Estimated by a model fitted to DFT

According to ML-estimated r2SCAN+rVV10, Bi2Te2Se (0001) (R-3m) grown on RbSmS2 (0001) (R-3m) has an interfacial work of separation of 0.24 J/m2.
At the ML-estimated r2SCAN+rVV10 level, LaRh (001) (Cmcm) grown on LaCuOSe (102) (P4/nmm) (remark: this method failed a lab check: work of separation) shows an interfacial work of separation of 1.53 J/m2.
According to ML-estimated r2SCAN+rVV10, Li (100) (Im-3m) grown on ScAl3C3 (10-12) (P6_3/mmc) (remark: this method failed a lab check: work of separation) has an interfacial work of separation of 1.92 J/m2.
According to ML-estimated r2SCAN+rVV10, I4/mcm Nb5Ge3(110) on P63/mmc Ti2GaN(0001) has an interfacial work of separation of 4.62 J/m2.